# A fitted model's guesses for real and hypothetical materials (not calculations)

orthorhombic Y3Cu4Si4 (Immm, orthorhombic); ML-DFT (r2SCAN); bulk modulus: 114 GPa
Co75Y14B11 glass; ML-DFT (r2SCAN) (remark: a learned potential made the glass; the modulus is about 15% above a fully relaxed glass's); Young's modulus: 115 GPa
cubic Ra2CrNbO6 (Fm-3m, cubic); ML-r²SCAN+U (remark: without LO-TO splitting); highest zone-center phonon frequency: 745 cm⁻¹
triclinic VTe2AsBr2O8 (P-1, triclinic); ML-r²SCAN+rVV10; formation energy: -1.4 eV per atom
Pb(001) on CaTiO3(001) (orthorhombic perovskite structure); ML-r²SCAN+rVV10 with HSE06 band edges; electron barrier: 0.3 eV
GaTaO4 (P2/c), Cl on O's site, in the growth that favours it most; ML-r²SCAN with HSE06 band edges (remark: further charges may be stable); formation energy with Fermi level in mid gap: 1.5 eV
orthorhombic TiIrGe (Pnma, orthorhombic); ML-DFT (r2SCAN); formation energy: -0.8 eV per atom
ScPd3 (100) on As2Te3 (001); ML-r²SCAN+rVV10 (remark: this method failed a lab check); work of separation: 2.3 J/m²
monoclinic RbSnClF2(001) (Cm, monoclinic); ML-DFT (r2SCAN); surface energy: 0.1 J/m²
cubic Y27PN26 (Fm-3m, cubic); ML-DFT (r2SCAN); electronic permittivity by r2SCAN: 9
amorphous As41Si16Se33Te10; ML-hybrid DFT (HSE06) (remark: a learned potential made the glass); estimated gap without tail states: 2.0 eV
As33Sb19Si12Te29Se7 glass; ML-r²SCAN+D3 (remark: a learned potential made the glass); formation energy: 0.0 eV/atom
Tl (0001) coating on YTaO4 (010) (M′-fergusonite structure); ML-r²SCAN+rVV10 (remark: this method failed a lab check); work of separation: 0.4 J/m²
hexagonal GeSn6Bi2 (P-62m, hexagonal); ML-r²SCAN+rVV10; bulk modulus: 48 GPa
NaSb0.75Ta0.25O3/PbGeO3 heterojunction on a (001) SrTiO3 substrate; an ML model of a dielectric-dependent hybrid + SOC (remark: this method failed a lab check); hole barrier from the first layer into the second: -1.5 eV
monoclinic Mn2CrO5 (P2/c, monoclinic); ML-DFT (r2SCAN); mean linear thermal expansion at 300 K: 6 ppm/K